Machine-learning estimates, not calculations

compound, theory, remark, work of separation [J/m²]
V3Sn (110) [Pm-3n]/Fe3Al2Si4 (010) [Cmcm] stack, surrogate r²SCAN+rVV10, -, 4.9
HfIr3 (110) [Pm-3m]/NbGa3 (001) [I4/mmm] stack, surrogate r²SCAN+rVV10, -, 4.7
P4/mmm BaNb4O6(001) on Fm-3m Ir(100), surrogate r²SCAN+rVV10, -, 2.6
C2/m BiSe2(100) on F-43m AlP(100), surrogate r²SCAN+rVV10, -, 1.2
Be(0001) on C(0001) (graphite structure), surrogate r²SCAN+rVV10, this method failed its lab check, 0.3
P-3m1 BaMg2As2(0001) on F-43m CdTe(111)B, surrogate r²SCAN+rVV10, -, 0.8
W5Si3 (100) [I4/mcm]/Sr2Ge (100) [Pnma] stack, surrogate r²SCAN+rVV10, this method failed a lab check: work of separation, 2.1
V3Si (110) [Pm-3n]/Cu (111) [Fm-3m] stack, surrogate r²SCAN+rVV10, -, 3.9
C2/m As2Te3(001) on R-3c PrAlO3(01-12), surrogate r²SCAN+rVV10, -, 0.7
F-43m ZnSe(110) on R-3m BaGeF6(11-20), surrogate r²SCAN+rVV10, -, 0.2
Au (001)/MgAl2O4 (001), surrogate r²SCAN+rVV10, this method failed a lab check: a work of adhesion's change between two substrates, 0.7
Pm-3n Nb3Pt(111) on P63/mmc La(0001), surrogate r²SCAN+rVV10, -, 3.2
Cr5B3 (112) [I4/mcm]/TcP3 (100) [Pnma] stack, surrogate r²SCAN+rVV10, this method failed a lab check: work of separation, 3.6
Sc3InN (100) [Pm-3m]/SrAu2O4 (112) [I41/a] stack, surrogate r²SCAN+rVV10, this method failed a lab check: work of separation, 6.1
Cmcm ScGe(111) on Pm-3m Ti3InN(100), surrogate r²SCAN+rVV10, -, 2.8
Pnma GeS(100) on P63/m LaBr3(11-20), surrogate r²SCAN+rVV10, -, 0.2